Q: What does ML-r2SCAN give for Mo10As3N3O31F22 (P-1, no. 2)?
A: The ionic permittivity is 3.7.

Task: estimate the ML-r2SCAN+U and HSE06 result for MoAs4O12 (P-1).
Answer: ionic permittivity 7

Q: What does ML-r2SCAN+U and HSE06 give for Mn2Na3SbO6 (C2/m, no. 12)?
A: The ionic permittivity is 7.

Q: What does ML-r2SCAN give for WLa6O12 (R-3, no. 148)?
A: The ionic permittivity is 22.

Task: estimate the ML-r2SCAN and HSE06 result for Er3NiAlS7 (P63).
Answer: ionic permittivity 8

Q: What does ML-r2SCAN and r2SCAN+rVV10 give for CdC2O2N2H6I2 (P-1, no. 2)?
A: The ionic permittivity is 2.8.

Task: estimate the ML-r2SCAN result for CdAg2SiTe2S2 (C2, no. 5).
Answer: ionic permittivity 3.5

Q: What does ML-r2SCAN and r2SCAN+rVV10 give for ThBa2Te4 (I4/mmm, no. 139)?
A: The ionic permittivity is 12.